{"formula": "K0.5Ag0.5Ta0.75Nb0.25O3/PbHfO3 heterojunction (substrate: SrSnO3(001))", "xc": "an ML model of a dielectric-dependent hybrid + spin-orbit coupling", "remark": "this method failed a lab check", "hole barrier from the first layer into the second [eV]": -0.58}
{"formula": "RbNbO4", "sg": "I41/a", "xc": "ML-r2SCAN", "shear modulus [GPa]": 11.2}
{"formula": "Zn(H2SO4)2(HSO4)2 (010) surface", "sg": "P21/c", "case": "from the bulk band edges", "xc": "ML-HSE06", "ionization potential [eV]": 9.74}
{"formula": "Ta3Ga2Re2W3", "sg": "P42nm", "xc": "ML-r2SCAN", "bulk modulus [GPa]": 254}
{"formula": "amorphous Si52Al42Ca6 oxide", "xc": "ML-r²SCAN+rVV10", "remark": "a learned potential made the glass", "formation energy [eV/atom]": -3.08}
{"formula": "BP(100) (F-43m) on a RbAlF4(100) (P4/mbm) substrate", "xc": "ML-r²SCAN+rVV10", "remark": "this method failed a lab check", "work of separation [J/m²]": 0.23}
{"formula": "Ca3NbO6", "sg": "Cmc21", "xc": "ML-r²SCAN, quasi-harmonic to first order", "mean linear thermal expansion at 300 K by r2SCAN [10⁻⁶/K]": 12.3}
{"formula": "K5Cr8S16", "sg": "R-3m", "xc": "ML-r2SCAN", "resistivity at 300 K [μΩ cm]": 200}
{"formula": "MgZn2Mn3O8", "sg": "P1", "xc": "ML-r²SCAN+U", "formation energy [eV/atom]": -2.06}
{"formula": "amorphous Si42La39Ti19 oxide", "xc": "ML-r2SCAN", "remark": "a learned potential made the glass", "predicted gap with tail states [eV]": 3.55}
{"formula": "WNb2TiPt4", "sg": "Cm", "xc": "ML-r2SCAN", "formation energy [eV/atom]": -0.68}
{"formula": "(SbO2)8(ClF6)(PF6)7", "sg": "Cmmm", "xc": "ML-HSE06+D3", "formation energy [eV/atom]": -2.30}
{"formula": "La3ZnGa2", "sg": "P4/mmm", "xc": "ML-r2SCAN", "shear modulus [GPa]": 27.4}
{"formula": "KScGeTe4", "sg": "P21", "case": "neutral missing Te atom (v_Te), tellurium chemical potential at its upper limit", "xc": "ML-r²SCAN+rVV10", "formation energy [eV]": 1.07}
{"formula": "RuMnZn", "sg": "P-62m", "case": "Mn and Zn on each other's sites, charge: 0", "xc": "ML-r2SCAN", "energy to exchange two nearby atoms [eV]": 0.25}
{"formula": "Ir(100) (Fm-3m) on a GeSe(001) (Pnma) substrate", "xc": "ML-r²SCAN+rVV10", "remark": "this method failed a lab check", "work of separation [J/m²]": 2.73}
{"formula": "Mg2(CN2)F2", "sg": "P-3m1", "xc": "ML-HSE06", "predicted band gap [eV]": 5.43}
{"formula": "Li3Al2N3", "sg": "P63mc", "case": "(30-31) surface", "xc": "ML-r2SCAN", "surface energy [J/m2]": 1.42}
{"formula": "Mg(BiF4)2 (001) surface", "sg": "C2/m", "xc": "ML-r²SCAN+rVV10", "surface energy [J/m2]": 0.43}
{"formula": "amorphous Si91Al9 oxynitride with 24% N", "xc": "ML-r²SCAN+rVV10", "remark": "a learned potential made the glass", "formation energy [eV/atom]": -2.43}
{"formula": "Na3La2Fe2B2Pt3", "sg": "Pm", "xc": "ML-r2SCAN", "shear modulus [GPa]": 20.2}
{"formula": "AlSb/In0.875Ga0.125As0.6875Sb0.3125 heterojunction (substrate: InAs(001))", "xc": "ML-HSE06 + spin-orbit coupling", "remark": "this method failed a lab check", "electron barrier from the first layer into the second [eV]": -1.24}
{"formula": "Ir", "sg": "Fm-3m", "case": "dilute Pd solute", "xc": "ML-r2SCAN", "heat of solution from its element [eV]": 0.63}
{"formula": "Nb3Os/AlN(000-1)", "xc": "ML-r2SCAN", "interface energy [J/m²]": 2.54}